Machine-learning estimates, not calculations

formula  functional  separation work [J/m^2]
P42/mnm IrO2(110) on Fm-3m HfC(100)  ML-estimated r2SCAN+rVV10  3.28
tetragonal InGaP₂(100) [zincblende (110)]/tetragonal InGaSb₂(100) [zincblende (110)] interface  ML-estimated r2SCAN+rVV10  0.69
Fm-3m Cs2GeF6(110) on Fm-3m K2Se(110)  ML-estimated r2SCAN+rVV10  0.24
cubic Li(110)/hexagonal MoN(101̄1) interface  ML-estimated r2SCAN+rVV10  2.46